Approximate values from a learned model for real and hypothetical materials (not calculations).

| compound | symmetry | system | method | remark | result |
|---|---|---|---|---|---|
| RuAl(110)/TiN(110) interface | - | - | ML-r²SCAN+rVV10 | this method failed a lab check | W_sep 3.50 J m⁻² |
| TiGe₂ on top of AlGaN₂(101̄0) | - | - | ML-r²SCAN with HSE06 band edges | this method failed a lab check | electron injection barrier 1.33 eV |
| junction between In₀.₁₈₇₅Al₀.₁₂₅Ga₀.₆₈₇₅As and InₓAl₁₋ₓP (x = 0.5) grown on GaAs(001) | - | - | ML-HSE06 + spin-orbit coupling | this method failed a lab check | electron barrier from In₀.₁₈₇₅Al₀.₁₂₅Ga₀.₆₈₇₅As into In₀.₅Al₀.₅P 0.20 eV |
| a-SiO₂/Ag₃Ti interface | - | - | ML-r2SCAN | a learned potential made the glass; this method failed a lab check | EWF 3.93 eV |
| BeAl₂Si₃₄Ge₃₆ | No. 8 | - | ML-r2SCAN | - | shear modulus G 61 GPa |
| UPaMo₁₀O₃₂ | No. 4 | - | ML-r²SCAN+U | without LO-TO splitting | top zone-centre optical mode 948 cm⁻¹ |
| Hf-doped Cu at 900 K | - | - | ML-r2SCAN | - | ΔG_seg at grain boundaries -0.82 eV |
| Sr₄Mn₄CoP₂O₁₇ | No. 31 | T = 300 K | ML-r²SCAN+U | - | κ_lat without phonon-isotope scattering 1.26 W m-1 K-1 |
| a-Al₂O₃/Sr₃Sb interface | - | - | ML-r2SCAN | a learned potential made the glass; this method failed a lab check | EWF 3.17 eV |
| ZnTi₂O₄F₂(210) surface | No. 5 | - | ML-r2SCAN | - | surface formation energy 0.77 J m⁻² |
| RbY₂InWSe₇ | No. 188 | - | ML-r²SCAN+rVV10 | - | electron effective mass 1.16 m0 |
| Ba2PoO4 | I4/mmm | - | ML-r²SCAN, quasi-harmonic to first order | - | r2SCAN-calculated average linear thermal expansivity at T = 300 K 14.8 ppm/K |
| Cu₃VO₆ | No. 198 | - | ML-r²SCAN+U | - | electron effective mass 9.8 m0 |
| HfSnO₄ | No. 113 | T = 300 K | ML-r2SCAN | - | κ_lat without phonon-isotope scattering 22.6 W m-1 K-1 |
| SrCaO₂ | No. 62 | strontium-on-calcium antisite defect (SrCa), optimal growth conditions for forming the defect | ML-r²SCAN with HSE06 band edges | further charges may be stable | midgap formation energy 0.17 eV |
| LaRh₃ on top of ZnO(0001̄) | - | - | ML-r²SCAN with HSE06 band edges | this method failed a lab check | electron injection barrier -0.09 eV |
| K0.5Na0.5Ta0.25Nb0.75O3/NaTaO3 on CaTi0.75Ge0.25O3(001) | - | - | an ML model of a dielectric-dependent hybrid + spin-orbit coupling | this method failed a lab check | electron barrier from K₀.₅Na₀.₅Ta₀.₂₅Nb₀.₇₅O₃ into NaTaO₃ 0.91 eV |
| amorphous Si32C34Fe34 at 2.346 g/cm³ | - | - | ML-r²SCAN+rVV10 | a learned potential made the glass | energy of formation 0.38 eV/atom |
| Y₂Fe₂Si₂C(111) surface | No. 12 | - | ML-r2SCAN | - | vacuum work function 3.67 eV |
| Se(101̄0) [P3₁21]/Ba₃W₂O₉(112̄0) [R3̄c] heterostructure | - | - | ML-r²SCAN+rVV10 with HSE06 band edges | - | hole barrier from Se into Ba₃W₂O₉ 0.78 eV |
| double perovskite NaLa₂RuO₆(102) surface | - | from the bulk band edges | ML-r²SCAN+rVV10 | - | valence band maximum below the vacuum level 5.15 eV |
| Y2InGa | P63/mcm | - | ML-r2SCAN | - | ω_p 3.68 eV |
| junction between ZnSe and AlAs grown on In₀.₂₅Al₀.₇₅As(001) | - | - | ML-HSE06 + spin-orbit coupling | this method failed a lab check | electron barrier from ZnSe into AlAs 0.17 eV |
| junction between Al₀.₆₂₅Ga₀.₃₇₅As₀.₈₁₂₅P₀.₁₈₇₅ and AlAs₁₋ₓPₓ (x = 0.4375) grown on GaAs(110) | - | - | ML-HSE06 + spin-orbit coupling | this method failed a lab check | electron barrier from Al₀.₆₂₅Ga₀.₃₇₅As₀.₈₁₂₅P₀.₁₈₇₅ into AlAs₀.₅₆₂₅P₀.₄₃₇₅ -0.27 eV |